Estimates, from a fitted model

For each compound: ML-estimated highest Γ-point phonon frequency [cm⁻¹]; ML-estimated melting point [kelvin]; ML-estimated volume per atom [Å³]
ZnFeCr4Se8 is 300, 1400, 20
Na2SbC2 (space group #164) is 1400, 920, 21
Ni2PtK2 is 310, 970, 27
Ge0.91Sn0.09O2 is 910, 1400, 11.0
ScCo12 is 310, 1600, 12.0
Pb2Fe0.9603Ni0.0097Te0.89O6 is 720, 1300, 12.9
Ca2MgF2O2 is 600, 1800, 12.7
CrAsO4 is 940, 1600, 11.3
Cs3Gd3SbGa3P6 is 350, 1400, 28
Cs2Cu(WO4)2 is 980, 1300, 17.3
TaFeGeO6 is 890, 1600, 11.4
FeScP is 400, 1900, 14.2
Nb2CaSr3O9 is 830, 2300, 13.9
NiS1.8Te0.2 is 420, 1100, 16.5
SrPdS2O6 is 1100, 960, 15.1
Ce1.2Mn6.8O12 is 640, 1700, 10.6
Ti0.92Zr0.08O2 (space group #136) is 840, 2100, 10.6
Rb2SrNb2O7 is 810, 1600, 15.3
ZnPrO3 is 630, 1700, 12.2
In0.37Ga0.63As is 260, 1200, 24
Zn2K2O3 is 630, 1300, 15.7
KBC is 1200, 1600, 13.1
Dy0.31Ho0.69MnO3 is 680, 2100, 11.7
Cu2TeBr6 is 220, 590, 29